Machine-learning estimates, not calculations

We ran ML-estimated r2SCAN+rVV10 on MgPd (110)/SrPd₅ (112̄1) and found that its ideal work of separation is 2.6 J/m².

When MoB (001)/Ag₃PS₄ (100) is calculated with ML-estimated r2SCAN+rVV10 (remark: this method failed a lab check: work of separation), the ideal work of separation is 1.3 J/m².

When Ni₃Si (111)/Ar (111) is calculated with ML-estimated r2SCAN+rVV10 (remark: this method failed a lab check: work of separation), the ideal work of separation is 0.2 J/m².

We ran ML-estimated r2SCAN+rVV10 on Tc (0001)/V₃Ge (110) and found that its ideal work of separation is 5.4 J/m².

When SrHg (110)/PtAl (110) is calculated with ML-estimated r2SCAN+rVV10, the ideal work of separation is 2.3 J/m².

When Y₂C (0001)/rhombohedral LaAlO₃ (101̄1) is calculated with ML-estimated r2SCAN+rVV10 (remark: this method failed a lab check: work of separation), the ideal work of separation is 1.5 J/m².

We ran ML-estimated r2SCAN+rVV10 on Pm-3m YZn(110) on Fd-3m ZnGa2O4(110) (remark: this method failed a lab check: work of separation) and found that its ideal work of separation is 2.9 J/m².

We ran ML-estimated r2SCAN+rVV10 on P63/mmc Ti2GaN(0001) on Pnnm CuSe2(101) and found that its ideal work of separation is 4.4 J/m².